Predictions of a model fitted to DFT for possibly hypothetical materials (not first-principles results).

When a Sr interstitial in Sr2Ru3O10 in P-1 is calculated with ML-r2SCAN with HSE06 band edges (remark: further charges may be stable), the (+/0) donor level above the valence band is 1.58 eV.

We ran ML-HSE06 hybrid DFT on a F atom occupying a S lattice site in ordered CdSe0.5S0.5 in P3m1 (remark: further charges may be stable) and found that its (+/0) donor level above the valence band is 1.73 eV.

When Nd on Sn's site in BaZnSnS4 in Fdd2 is calculated with ML-r2SCAN+rVV10 with HSE06 band edges (remark: further charges may be stable; 4f levels left out), the (+/0) donor level above the valence band is 0.92 eV.

When a C atom occupying an O lattice site in CaZnO2 in Pmc21 is calculated with ML-r2SCAN with HSE06 band edges (remark: further charges may be stable), the (+/0) donor level above the valence band is 2.15 eV.

We ran ML-HSE06 hybrid DFT on S on N's site in CaMg2N2 in P-3m1 (remark: further charges may be stable) and found that its (+/0) donor level above the valence band is 3.30 eV.

We ran ML-r2SCAN with HSE06 band edges on a Mn atom occupying a Zn lattice site in Zn2OS in I-42d (remark: further charges may be stable) and found that its (+/0) donor level above the valence band is 0.89 eV.

When an As atom occupying a S lattice site in strontium trisulfide in P-421m is calculated with ML-DD-RSH-CAM (remark: further charges may be stable), the (+/0) donor level above the valence band is 0.77 eV.

When a C atom occupying a N lattice site in Ba4MgSi2N6 in Fddd is calculated with ML-DD-RSH-CAM (remark: further charges may be stable), the (+/0) donor level above the valence band is 0.45 eV.

When a F atom occupying an O lattice site in α-La2W2O9 is calculated with ML-HSE06 hybrid DFT (remark: further charges may be stable), the (+/0) donor level above the valence band is 3.78 eV.

When a Be interstitial in HgBeS2 in Pna21 is calculated with ML-HSE06 hybrid DFT (remark: further charges may be stable), the (+/0) donor level above the valence band is 2.20 eV.

When a Mg atom occupying a Cu lattice site in TlCuAsO4 in C2/c is calculated with ML-r2SCAN with HSE06 band edges (remark: further charges may be stable), the (+/0) donor level above the valence band is 1.60 eV.

When an As interstitial in zinc silicon arsenide in I-42d is calculated with ML-HSE06 hybrid DFT (remark: further charges may be stable), the (+/0) donor level above the valence band is 0.78 eV.

When an O antisite on the Cl site in ErMoO4Cl in C2/m is calculated with ML-HSE06 hybrid DFT (remark: further charges may be stable; 4f levels left out), the (+/0) donor level above the valence band is 1.60 eV.

When a Sb atom occupying a Se lattice site in Si5P2Ir2Se8 in P-1 is calculated with ML-HSE06 hybrid DFT (remark: further charges may be stable), the (+/0) donor level above the valence band is 0.34 eV.

We ran ML-DD-RSH-CAM on a W interstitial in SrCaW2O8 in I-4m2 (remark: further charges may be stable) and found that its (+/0) donor level above the valence band is 5.89 eV.

We ran ML-DD-RSH-CAM on interstitial O in LaBS3O12 in C2/c (remark: further charges may be stable) and found that its (+/0) donor level above the valence band is 3.40 eV.